Machine-learning estimates, not calculations

m-hafnium(IV) oxide, Ti_Hf-Naᵢ associate; ML-estimated HSE06; E_bind for (Ti_Hf–Naᵢ)⁻ from Ti_Hf²⁻ + Naᵢ⁺ (isolated defects minus complex): 1.12 eV